Properties predicted by machine learning for possibly hypothetical materials (not calculations):

When LiLa₆SbN₅F₇ in I4̄m2 is calculated with ML-r²SCAN, the predicted band-gap energy is 1.42 eV.